# Properties predicted by machine learning for materials that may not exist (not simulated directly)

ML-r²SCAN, quasi-harmonic to first order predicts that orthorhombic SrY2Hf3Mg3O13 in Pnma, #62 has a r²SCAN orientation-averaged coefficient of linear thermal expansion at 300 K of 9.0 10⁻⁶/K.

ML-r²SCAN, quasi-harmonic to first order gives orthorhombic LaNb2Ta in Imma, #74 a r²SCAN orientation-averaged coefficient of linear thermal expansion at 300 K of 7.3 10⁻⁶/K.

ML-r²SCAN, quasi-harmonic to first order gives trigonal CeAl2 in P3m1, #156 a r²SCAN orientation-averaged coefficient of linear thermal expansion at 300 K of 11.3 10⁻⁶/K.

ML-r2SCAN gives orthorhombic Ta5Mn3NiSn in Pnnn, #48 a mean linear CTE at 300 K of 7.2 10⁻⁶/K.

ML-r²SCAN, quasi-harmonic to first order gives NiSe in Fm-3m a r²SCAN orientation-averaged coefficient of linear thermal expansion at 300 K of 12.7 10⁻⁶/K.

ML-r²SCAN, quasi-harmonic to first order predicts that trigonal SrAuSn in P-3m1, #164 has a r²SCAN orientation-averaged coefficient of linear thermal expansion at 300 K of 16.6 10⁻⁶/K.

ML-r²SCAN, quasi-harmonic to first order gives monoclinic Ca2VPW2O13 in Cc, #9 a r²SCAN orientation-averaged coefficient of linear thermal expansion at 300 K of 9.1 10⁻⁶/K.

ML-r²SCAN, quasi-harmonic to first order gives rhombohedral Sm14SnBi7 in R3, #146 a r²SCAN orientation-averaged coefficient of linear thermal expansion at 300 K of 12.3 10⁻⁶/K.

ML-r2SCAN gives tetragonal TaCu in P4/nmm, #129 a mean linear CTE at 300 K of 8.6 10⁻⁶/K.

ML-r2SCAN predicts that orthorhombic InSi2 in Cmcm, #63 has a mean linear CTE at 300 K of 9.3 10⁻⁶/K.

ML-r2SCAN predicts that monoclinic ScSbSe2 in Pm, #6 has a mean linear CTE at 300 K of 11.8 10⁻⁶/K.

ML-r²SCAN+rVV10 predicts that orthorhombic Ba2TmGaSe5 in Cmc2_1, #36 has a mean linear CTE at 300 K of 12.3 10⁻⁶/K.

ML-r2SCAN gives tetragonal Ra3Sr2MgSn2OsO14 in P-42_1m, #113 a mean linear CTE at 300 K of 10.5 10⁻⁶/K.

ML-r2SCAN predicts that orthorhombic Lu2RuO5 in P2_12_12_1, #19 has a mean linear CTE at 300 K of 5.8 10⁻⁶/K.

ML-r²SCAN, quasi-harmonic to first order gives rhombohedral Mg3InGaAs2O11 in R3m, #160 a r²SCAN orientation-averaged coefficient of linear thermal expansion at 300 K of 5.9 10⁻⁶/K.

ML-r²SCAN, quasi-harmonic to first order gives LiBaAl3N4 in P42/m a r²SCAN orientation-averaged coefficient of linear thermal expansion at 300 K of 8.0 10⁻⁶/K.

ML-r²SCAN, quasi-harmonic to first order gives tetragonal BaYMg2 in P4/mmm, #123 a r²SCAN orientation-averaged coefficient of linear thermal expansion at 300 K of 17.1 10⁻⁶/K.

ML-r²SCAN, quasi-harmonic to first order gives Ta10CN3 in Pm a r²SCAN orientation-averaged coefficient of linear thermal expansion at 300 K of 5.2 10⁻⁶/K.

ML-r2SCAN predicts that orthorhombic MgGaBiAsPd4 in Pmn2_1, #31 has a mean linear CTE at 300 K of 14.4 10⁻⁶/K.

ML-r²SCAN+rVV10, quasi-harmonic to first order gives cubic Ca10Ti3Zn2SnN6 in P4_132, #213 a r²SCAN orientation-averaged coefficient of linear thermal expansion at 300 K of 10.9 10⁻⁶/K.

ML-r2SCAN predicts that monoclinic Sr2AgAuO4 in C2/m, #12 has a mean linear CTE at 300 K of 11.6 10⁻⁶/K.

ML-r²SCAN, quasi-harmonic to first order gives tetragonal Hf2TaC2 in P4/mbm, #127 a r²SCAN orientation-averaged coefficient of linear thermal expansion at 300 K of 5.2 10⁻⁶/K.

ML-r2SCAN predicts that monoclinic Ce2InCuP2O10 in Cm, #8 has a mean linear CTE at 300 K of 6.3 10⁻⁶/K.

ML-r²SCAN+rVV10, quasi-harmonic to first order gives trigonal Pd2ScO4 in P-3m1, #164 a r²SCAN orientation-averaged coefficient of linear thermal expansion at 300 K of 7.3 10⁻⁶/K.

ML-r²SCAN, quasi-harmonic to first order predicts that monoclinic Sc2Rh5PB in Cm, #8 has a r²SCAN orientation-averaged coefficient of linear thermal expansion at 300 K of 8.9 10⁻⁶/K.

ML-r²SCAN+rVV10, quasi-harmonic to first order predicts that PtVTe4 in P2/m has a r²SCAN orientation-averaged coefficient of linear thermal expansion at 300 K of 12.2 10⁻⁶/K.

ML-r2SCAN gives hexagonal Ga40Sb21As14N5 in P6_3/mcm, #193 a mean linear CTE at 300 K of 6.8 10⁻⁶/K.

ML-r²SCAN, quasi-harmonic to first order predicts that orthorhombic Ba2ZnSb2 in Ibam, #72 has a r²SCAN orientation-averaged coefficient of linear thermal expansion at 300 K of 15.6 10⁻⁶/K.

ML-r²SCAN, quasi-harmonic to first order predicts that hexagonal YFe6B4 in P6/mmm, #191 has a r²SCAN orientation-averaged coefficient of linear thermal expansion at 300 K of 8.1 10⁻⁶/K.

ML-r²SCAN, quasi-harmonic to first order gives tetragonal Hf3TiO8 in I-42m, #121 a r²SCAN orientation-averaged coefficient of linear thermal expansion at 300 K of 9.9 10⁻⁶/K.

ML-r²SCAN+rVV10, quasi-harmonic to first order gives cubic Hg3BeTe4 in P-43m, #215 a r²SCAN orientation-averaged coefficient of linear thermal expansion at 300 K of 7.0 10⁻⁶/K.

ML-r2SCAN gives monoclinic Tm7InO12 in C2/c, #15 a mean linear CTE at 300 K of 6.3 10⁻⁶/K.